| formula | symmetry | functional | predicted VBM–CBM gap [eV] |
|---|---|---|---|
| silver rhodium selenide AgRhSe4 | P2/m, #10 | ML-HSE06 | 0.00 |
| K2Na2O6TiZr | P-1, #2 | ML-HSE06 | 5.36 |